Surrogate-model predictions for possibly hypothetical materials (not simulated directly).

Formula	Symmetry	System	Theory	Remark	Transition level above valence band (0/-1) [eV]
Hf2Pd2AlBi	I-42d	Hf vacancy	ML-HSE06 hybrid DFT	further charges may be stable	0.31
Bi6HfO8(PO4)2	#5	fluorine substituting for oxygen (FO)	ML-r2SCAN with HSE06 band edges	further charges may be stable	3.90
Li2V2TePd3Se8	#4	cerium substituting for vanadium (Ce_{V})	ML-r2SCAN with HSE06 band edges	further charges may be stable	0.63
C18H17N3S2	#4	nitrogen self-interstitial (N_{i})	ML-HSE06 hybrid DFT	further charges may be stable	2.34
MgSiAs2	I-42d	C on As's site	ML-r2SCAN with HSE06 band edges	further charges may be stable	0.08
CaHfTeO6	#149	tungsten substituting for hafnium (WHf)	ML-HSE06 hybrid DFT	further charges may be stable	4.33
MgPbN2	#33	lead self-interstitial (Pb_{i})	ML-r2SCAN with HSE06 band edges	further charges may be stable	1.68
CdSnAsP	I212121	As vacancy	ML-r2SCAN with HSE06 band edges	further charges may be stable	0.53
Mg3BN3	P63/mmc	Li on Mg's site	ML-HSE06 hybrid DFT	further charges may be stable	0.75
SrCu2O2	#141	nitrogen substituting for oxygen (NO)	ML-r2SCAN with HSE06 band edges	further charges may be stable	1.35
Y3BiO3	#12	nitrogen substituting for oxygen (NO)	ML-HSE06 hybrid DFT	further charges may be stable	0.00
SrZnPF	#129	rubidium substituting for zinc (RbZn)	ML-HSE06 hybrid DFT	further charges may be stable	0.19
scandium tantalate	#13	magnesium substituting for scandium (MgSc)	ML-r2SCAN with HSE06 band edges	further charges may be stable	1.02
copper cadmium tin selenide	#121	copper-site vacancy (VCu)	ML-HSE06 hybrid DFT	further charges may be stable	0.04
YMoN3	P21/m	Mo vacancy	ML-HSE06 hybrid DFT	further charges may be stable	2.07
BiVO4	I41/a	Cu on V's site	ML-r2SCAN with HSE06 band edges	further charges may be stable	0.91